Estimates for ideal, clean interfaces

Crystal	Method	Remark	Ideal work of separation [J m⁻²]
tetragonal Nb4N5 (001)/tetragonal WSi2 (001) interface	ML-predicted r2SCAN+rVV10	-	2.41
monoclinic Pt6Si5 (001)/body-centered tetragonal In (110) interface	ML-predicted r2SCAN+rVV10	-	2.26
Ti (0001)/Ni2Si (100)	ML-predicted r2SCAN+rVV10	this method has passed no lab check, and failed one on pairs that react	4.54
TiSi2 (010) [Cmcm]/hexagonal NbSi2 (10-10) interface	ML-predicted r2SCAN+rVV10	-	3.34
TiAl(101) on MoN-ended MoN(11−20) (δ-MoN structure)	ML-predicted r2SCAN+rVV10	this method has passed no lab check, and failed one on pairs that react	4.23
hexagonal MoC (11-20)/CsCl-type SmRh (100) interface	ML-predicted r2SCAN+rVV10	-	4.16
rhombohedral Ni3C (10-14)/hexagonal LiPd (10-11) interface	ML-predicted r2SCAN+rVV10	-	3
Li (110)/Re-ended ReB2 (0001)	ML-predicted r2SCAN+rVV10	this method has passed no lab check, and failed one on pairs that react	2.29